formula & symmetry & system & theory & remark & transition level above valence band (0/-1) [eV] \\
\hline
Ca3BiN & Pm-3m, #221 & point defect Pb_Bi & ML-r²SCAN with HSE06 band edges & further charges may be stable & 0.1 \\